Estimated by a model fitted to DFT

Crystal; Functional; Remark; Interface separation energy [J m⁻²]
film of Pm3̄m HoTl(110) on I4̄2d CuGaS₂(101); surrogate r2SCAN+rVV10; this method failed a lab check: work of separation; 1.93
film of Pnna GeAsSe(001) on P2₁2₁2₁ ZnO₂H₂(101); surrogate r2SCAN+rVV10; -; 0.26